Surrogate-model predictions

formula	space group	case	theory	remark	transition level ε(+/0) measured from the VBM [eV]
diamond cubic Si	Fd-3m	interstitial Co next to interstitial Cr	ML-predicted HSE06	shallow levels aren't counted	1.14